Estimates for ideal, clean interfaces

{"formula": "NiSb2 (110)/LaScO3 (100) junction", "xc": "estimated r2SCAN+rVV10", "remark": "this method failed a lab check: work of separation", "work of separation W_sep [J m-2]": 0.9}
{"formula": "Cu (111)/Mo-terminated Mo2B (001)", "xc": "estimated r2SCAN+rVV10", "remark": "this method has passed no lab check, and failed one on pairs that react", "work of separation W_sep [J m-2]": 4}
{"formula": "Er (10-10)/NaH (100) junction", "xc": "estimated r2SCAN+rVV10", "remark": "this method failed a lab check: work of separation", "work of separation W_sep [J m-2]": 0.8}
{"formula": "KO (111)/GaF3 (0001) junction", "xc": "estimated r2SCAN+rVV10", "work of separation W_sep [J m-2]": 0.9}
{"formula": "TiAlN2 (110) [rock salt (100)]/LaCu2 (10-11) junction", "xc": "estimated r2SCAN+rVV10", "work of separation W_sep [J m-2]": 1.5}
{"formula": "CoGa (110)/LaPb3 (110) junction", "xc": "estimated r2SCAN+rVV10", "work of separation W_sep [J m-2]": 1.9}
{"formula": "Sr (111)/Ca-terminated CaTiO3 (010)", "xc": "estimated r2SCAN+rVV10", "remark": "this method failed a lab check: a work of adhesion's change between two substrates", "work of separation W_sep [J m-2]": 0.7}
{"formula": "CaPdF6 (01-12)/LiNbO2 (0001) junction", "xc": "estimated r2SCAN+rVV10", "work of separation W_sep [J m-2]": 2.5}
{"formula": "Fm-3m TiC(100) on Cmcm NbB(001)", "xc": "estimated r2SCAN+rVV10", "work of separation W_sep [J m-2]": 3.5}
{"formula": "Sr (111)/CaMoO4 (112)", "xc": "estimated r2SCAN+rVV10", "remark": "this method failed a lab check: a work of adhesion's change between two substrates", "work of separation W_sep [J m-2]": 1.2}
{"formula": "FePt (101)/ZrRh3 (100) junction", "xc": "estimated r2SCAN+rVV10", "work of separation W_sep [J m-2]": 4.1}
{"formula": "YMg (100)/YPt3 (100) junction", "xc": "estimated r2SCAN+rVV10", "work of separation W_sep [J m-2]": 4.7}
{"formula": "Sr (001)/V-terminated VB2 (0001)", "xc": "estimated r2SCAN+rVV10", "remark": "this method has passed no lab check, and failed one on pairs that react", "work of separation W_sep [J m-2]": 1.6}
{"formula": "Rh (001)/LiYF4 (101)", "xc": "estimated r2SCAN+rVV10", "remark": "this method failed a lab check: a work of adhesion's change between two substrates", "work of separation W_sep [J m-2]": 0.6}
{"formula": "Nb2B3 (010)/HoHg (110) junction", "xc": "estimated r2SCAN+rVV10", "work of separation W_sep [J m-2]": 3.2}
{"formula": "NbAs (001)/In2Ge2O7 (111) junction", "xc": "estimated r2SCAN+rVV10", "remark": "this method failed a lab check: work of separation", "work of separation W_sep [J m-2]": 3.1}
{"formula": "YSi (111)/NaInS2 (10-14) junction", "xc": "estimated r2SCAN+rVV10", "remark": "this method failed a lab check: work of separation", "work of separation W_sep [J m-2]": 0.9}
{"formula": "Pnma IrGe(101) on P21/c XeF3(10-1)", "xc": "estimated r2SCAN+rVV10", "remark": "this method failed a lab check: work of separation", "work of separation W_sep [J m-2]": 2.8}
{"formula": "Ag2ZnSiS4 (010)/BiCuS2 (001) junction", "xc": "estimated r2SCAN+rVV10", "work of separation W_sep [J m-2]": 0.8}
{"formula": "Pm-3m ScPt3(100) on Pnnm In4Se3(010)", "xc": "estimated r2SCAN+rVV10", "remark": "this method failed a lab check: work of separation", "work of separation W_sep [J m-2]": 1.4}
{"formula": "Ni3C (01-12)/Cs (110) junction", "xc": "estimated r2SCAN+rVV10", "work of separation W_sep [J m-2]": 1.2}
{"formula": "Pd (110)/TiSi2 (010) [Cmcm] junction", "xc": "estimated r2SCAN+rVV10", "work of separation W_sep [J m-2]": 4.4}
{"formula": "BaNiO3 (10-10)/Ca2SnO4 (010) junction", "xc": "estimated r2SCAN+rVV10", "work of separation W_sep [J m-2]": 1.7}
{"formula": "NbIr (101)/PbSb2O6 (10-11) junction", "xc": "estimated r2SCAN+rVV10", "remark": "this method failed a lab check: work of separation", "work of separation W_sep [J m-2]": 2.8}
{"formula": "P63/mcm Ti5Si3(10-10) on I41md TaAs(103)", "xc": "estimated r2SCAN+rVV10", "work of separation W_sep [J m-2]": 3.3}
{"formula": "ZrTe2 (0001)/BaCO3 (100) junction", "xc": "estimated r2SCAN+rVV10", "remark": "this method failed a lab check: work of separation", "work of separation W_sep [J m-2]": 0.3}
{"formula": "TmTl (100)/ZnAl2Se4 (100) junction", "xc": "estimated r2SCAN+rVV10", "remark": "this method failed a lab check: work of separation", "work of separation W_sep [J m-2]": 2}
{"formula": "t-HfO2 (100)/Ba2BiSbO6 (11-20) junction", "xc": "estimated r2SCAN+rVV10", "work of separation W_sep [J m-2]": 2.1}
{"formula": "I4/mmm MoSi2(101) on Pm-3m CsAu(110)", "xc": "estimated r2SCAN+rVV10", "remark": "this method failed a lab check: work of separation", "work of separation W_sep [J m-2]": 1.3}
{"formula": "NbIr3 (111)/HoTl (111) junction", "xc": "estimated r2SCAN+rVV10", "work of separation W_sep [J m-2]": 3.5}
{"formula": "cubic BN (100)/MgTi2O5 (110) junction", "xc": "estimated r2SCAN+rVV10", "work of separation W_sep [J m-2]": 2.3}
{"formula": "Ni3Sn4 (20-1)/Th (110) junction", "xc": "estimated r2SCAN+rVV10", "work of separation W_sep [J m-2]": 2.9}